# ML estimates for materials that may not exist (not simulated directly)

* Zr2Ti4Zn2InSn (space group P1): ML-DFT (r2SCAN) E<sub>coh</sub> (SOC) 4.1 eV per atom